Surrogate-model predictions for possibly hypothetical materials (not calculations).

amorphous La0.49Si0.29Al0.22O1.65
functional: ML-DFT-r2SCAN
remark: a learned potential made the glass
formation energy: -3.41 eV/atom

Mg2AlBO4F2 (Pnma)
functional: ML-DFT-HSE06
estimated band gap: 7.68 eV

Rb4Pb3F10 (I4/mmm)
functional: ML-DFT-r2SCAN
estimated band gap: 3.39 eV

amorphous Ga0.1Se0.76S0.14
functional: ML-r²SCAN+D3
remark: a learned potential made the glass
estimated gap without tail states: 1.42 eV

interface between lead(111) and diamond-type carbon(111)
functional: ML-r²SCAN+rVV10 with HSE06 band edges
electron barrier: 3.77 eV

Cr2CN (Pmm2)
functional: ML-DFT-r2SCAN
shear modulus: 249 GPa

Co2VPb (Fm-3m), (110)-oriented surface
functional: ML-RPBE
adsorption energy of O by RPBE: -1.21 eV

Ca4InNi2Ag2Sn11 (C2/m), Sn migration by the vacancy mechanism, path: the easiest
functional: ML-r²SCAN on a learned potential's paths
migration barrier: 0.51 eV

MgTa8Ti2Co2Ni4 (C2/m)
functional: ML-DFT-r2SCAN
estimated band gap: 0.00 eV

BaIrCuAl5 (Imm2)
functional: ML-DFT-r2SCAN
estimated band gap: 0.00 eV

Pnma NiSi(011) on C2/m Ga2O3(100)
functional: ML-r²SCAN+rVV10
remark: this method failed a lab check
work of separation: 1.13 J/m²

TiNb2C (C2/m), Nb migration by the vacancy mechanism, path: the easiest
functional: ML-r²SCAN on a learned potential's paths
migration barrier: 1.88 eV

NaZn4AuSc2O8 (R-3m), Au vacancy hopping, ion charge: 2, path: the easiest
functional: ML-r²SCAN on a learned potential's paths
migration barrier: 1.27 eV

La3Au4Zn2 (Amm2), (031)-oriented surface
functional: ML-DFT-r2SCAN
work function: 3.22 eV

Ca2Bi2O7 (P3_121)
functional: ML-DFT-r2SCAN
formation energy: -1.84 eV/atom

Mn2RuSe4 (C2/m), (20-1) surface
functional: ML-r²SCAN+rVV10
work function: 5.03 eV

amorphous Fe76Na24 oxide
functional: ML-r²SCAN with HSE06's shift
remark: a learned potential made the glass; this method failed a lab check
estimated Tauc gap: 3.86 eV

SbNbO5 (Pnma), (201)-oriented surface
functional: ML-DFT-r2SCAN
ionization potential: 7.44 eV

amorphous silicon zirconium oxynitride (Zr/(Si+Zr) = 0.09, N/(N+O) = 0.43)
functional: ML-r²SCAN with HSE06's shift
remark: a learned potential made the glass; this method failed a lab check
estimated Tauc gap: 3.99 eV

BaLaAlTiO6 (P4_2/mmc), point defect Na_i
functional: an ML model of the study of a defect (r²SCAN, against HSE06's band edges, with one trapped carrier's self-interaction removed)
remark: further charges may be stable
defect's formation energy in mid-gap, under the growth that favours it: 3.25 eV

ScRu2B2C (I4/mmm), neutral point defect V_Ru, Ru-rich
functional: ML-DFT-r2SCAN
formation energy: 1.79 eV

Ta3NbFe2 (R3m), (11-20) surface
functional: an ML model of the study of adsorption in HSE06 (starting from r²SCAN's structures)
adsorption energy of OH by HSE06: -1.98 eV

MgMn2F6 (P4_2/mnm), at 300 K
functional: ML-r²SCAN+U
isotopically pure lattice thermal conductivity: 7.0 W/(m K)

Dy6NbO12 (R-3), Nb_Dy + Dy_Nb antisite pair, charge: 0
functional: ML-DFT-r2SCAN
energy to exchange two nearby atoms: 1.04 eV

Gd6ReO12 (R-3), at 300 K
functional: ML-DFT-r2SCAN
isotopically pure lattice thermal conductivity: 3.6 W/(m K)

amorphous Si0.48Ca0.33Mg0.19O1.48
functional: ML-r²SCAN+rVV10
remark: a learned potential made the glass
Young's modulus: 80 GPa

scandium monogermanide/3C-SiC(001) interface
functional: ML-r²SCAN with HSE06 band edges
remark: this method failed a lab check
electron barrier: 0.33 eV

Ca2Sc2O5 (Ima2)
functional: ML-DFT-HSE06
electronic permittivity: 3.52

junction between barium titanate and lanthanum aluminate on a (001) SrGeO3 substrate
functional: an ML model of a dielectric-dependent hybrid+SOC
remark: this method failed a lab check
hole barrier from the first layer into the second: 0.34 eV

rhenium(0001)/YAG(110) interface
functional: ML-r²SCAN+rVV10
remark: this method failed a lab check
work of separation: 1.83 J/m²

Ge2SiS6 (P42/m)
functional: ML-DFT-HSE06
electronic permittivity: 4.58

junction between AlAs0.625P0.375 and GaAs0.4375Sb0.5625 on a (001) GaAs substrate
functional: ML-HSE06+SOC
remark: this method failed a lab check
hole barrier from the first layer into the second: -1.45 eV